{"compound": "EuCrF6", "space_group": "Fm-3m", "system": "(210) surface, from the bulk band edges", "method": "ML-r2SCAN+U+rVV10", "ionization energy [eV]": 7.73}
{"compound": "Tl2Mo3O12", "space_group": "Pbcn", "system": "(010) surface, from the bulk band edges", "method": "ML-hybrid DFT (HSE06)", "ionization energy [eV]": 10.18}
{"compound": "vanadium pentoxide", "space_group": "C2/m", "system": "(311) surface, from the bulk band edges", "method": "ML-hybrid DFT (HSE06)", "ionization energy [eV]": 9.47}
{"compound": "Ni3V4O13", "space_group": "C2/c", "system": "(100) surface, from the bulk band edges", "method": "ML-DFT (r2SCAN)", "ionization energy [eV]": 8.35}